# Learned estimates of DFT results for materials that may not exist (not calculations)

According to ML-DFT-r2SCAN, the (113) surface of CuInHfS3 (P21/m) has a surface energy σ of 0.27 J/m^2.
According to ML-DFT-r2SCAN, the (010) surface of Mg15In5Fe4Rh24 (Imm2) has an E_vac − E_F of 4.33 eV.
According to ML-DFT-r2SCAN, non-crystalline Fe54Hf22Zr18Ti6 (remark: a learned potential made the glass) has a formation energy per atom of 0.04 eV atom⁻¹.
According to ML-r²SCAN and r²SCAN+rVV10, SbAsSe4 (Cm) has an electronic dielectric constant of 16.8.
At the ML-r²SCAN+rVV10 level, bilayer IrNiTe4 (remark: this method failed a lab check) shows a work of separation of 0.747 J/m^2.
According to ML-HSEsol, Mg15AlPo8Se8 (R3m) has an estimated energy band gap of 0.99 eV.
According to ML-r²SCAN+rVV10 with HSE06 band edges, FePt (100) on MgGeO3 (010) (remark: this method failed a lab check) has an electron barrier height of 0.61 eV.
At the ML-r²SCAN+rVV10 level, 4H-structured SiC (11−20) covered by Mg (0001) (remark: this method failed a lab check) shows a work of separation of 2.10 J/m^2.
According to ML-DFT-PBEsol, Ge4Pt (I4/m) has a bulk resistivity at room temperature of 27.7 uOhm cm.
According to ML-r²SCAN+rVV10, IrSbS (P213) has a modulus of elasticity in shear of 101 GPa.
At the ML-DFT-r2SCAN level, a neutral Ni vacancy in NiCuGe (I4/mmm) (Ni-rich) shows a formation energy E_f of 0.80 eV.
At the ML-DFT-r2SCAN level, Na4NiGe2Pt7 (R-3m) shows an estimated energy band gap of 0.00 eV.
According to ML-r²SCAN with hybrid band edges, amorphous Nb0.7Hf0.3O2.35 on SiGe (remark: a learned potential made the glass; this method failed a lab check) has a ΔE_c (insulator relative to the semiconductor) of 0.67 eV.
At the ML-DFT-r2SCAN level, Sr4SnSi3 (Pmm2) shows an intraband plasma frequency of 2.26 eV.
At the ML-DFT-r2SCAN level, Fe2GaSi (Fm-3m) shows an intraband plasma frequency of 5.06 eV.
According to ML-r²SCAN+rVV10, Ga2O3-SnO2 glass (molar ratio 70.9:29.1) (remark: a learned potential made the glass) has a ρ of 5.59 g/cc.
According to ML-r²SCAN with HSE06 band edges, Pd_S in CZGeS (I-42m) (in the growth that favours it most) (remark: further charges may be stable) has a formation energy ΔE_f with the Fermi level at the center of the bandgap of 1.82 eV.
At the ML-DFT-r2SCAN level, BaIn3(10-11) surface (P6_3/mmc) shows an E_vac − E_F of 3.33 eV.
At the ML-DFT-HSE06 level, CrWF6(10-14) surface (R-3) (from the bulk band edges) shows an ionization energy of 6.38 eV.
According to ML-DFT-r2SCAN, Se36Si33S31 glass (remark: a learned potential made the glass) has a static k value of 5.22.
According to ML-DFT-r2SCAN, Sn in Ta at 600 K has a free energy of grain boundary segregation of -0.44 eV.
According to ML-DFT-r2SCAN, Hf2MgZn4Re4O23 (C2/c) (remark: without LO-TO splitting) has a maximum zone-center phonon frequency (no LO-TO splitting) of 953 cm-1.
At the ML-DFT-r2SCAN level, NbMnRu2 (Fm-3m) shows a modulus of elasticity in shear of 103 GPa.
According to ML-DFT-r2SCAN, KPbTiTaO6(11-20) surface (R3m) has an ionization energy of 6.29 eV.